Estimates from a network trained on simulations for possibly hypothetical materials (not first-principles results)

When the interface between Al(001) and Si-terminated La$_2$SiO$_5$(010) is calculated with ML-r2SCAN+rVV10 with HSE06 band edges, the electron barrier is 1.65 eV.

We ran ML-r2SCAN+rVV10 with HSE06 band edges on the interface between Rh(001) and InTaO$_4$(010) and found that its electron barrier is 2.00 eV.

When the interface between Ca(111) and Sc$_2$Si$_2$O$_7$(111) is calculated with ML-r2SCAN+rVV10 with HSE06 band edges, the electron barrier is 1.21 eV.

When the interface between In(101) and SnO$_2$(110) is calculated with ML-r2SCAN+rVV10 with HSE06 band edges, the electron barrier is -0.49 eV.

We ran ML-r2SCAN+rVV10 with HSE06 band edges on the interface between Re(0001) and rutile-structured SiO$_2$(100) and found that its electron barrier is 2.92 eV.

We ran ML-r2SCAN+rVV10 with HSE06 band edges on TiAl(101) on Li2O(111) (antifluorite structure) and found that its electron barrier is 4.85 eV.

We ran ML-r2SCAN+rVV10 with HSE06 band edges on Ir(111) on Ca-ended CaTiO3(010) (orthorhombic perovskite structure) and found that its electron barrier is 1.48 eV.

When the interface between Bi(0001) and CaSnO$_3$(001) is calculated with ML-r2SCAN+rVV10 with HSE06 band edges, the electron barrier is 0.85 eV.

When Ru(0001) on Ca-ended CaSnO3(010) (orthorhombic perovskite structure) is calculated with ML-r2SCAN+rVV10 with HSE06 band edges, the electron barrier is 0.60 eV.

We ran ML-r2SCAN+rVV10 with HSE06 band edges on Fe(110) on WO3(−101) (monoclinic tungsten trioxide structure) and found that its electron barrier is -0.06 eV.

When the interface between In(101) and Sc$_2$Si$_2$O$_7$(111) is calculated with ML-r2SCAN+rVV10 with HSE06 band edges, the electron barrier is 1.91 eV.

When the interface between Os(0001) and LaInO$_3$(010) is calculated with ML-r2SCAN+rVV10 with HSE06 band edges, the electron barrier is 1.82 eV.

We ran ML-r2SCAN+rVV10 with HSE06 band edges on the interface between Zn(0001) and LiTaO$_3$(11−20) and found that its electron barrier is 0.77 eV.

We ran ML-r2SCAN+rVV10 with HSE06 band edges on the interface between Nb(110) and ZnGa$_2$O$_4$(001) and found that its electron barrier is 0.34 eV.

When the interface between Pt$_3$Sn(111) and Li$_2$CO$_3$(001) is calculated with ML-r2SCAN+rVV10 with HSE06 band edges, the electron barrier is 4.47 eV.

When Al3Sc(111) on GaPO4(01−12) (berlinite structure) is calculated with ML-r2SCAN+rVV10 with HSE06 band edges, the electron barrier is 2.03 eV.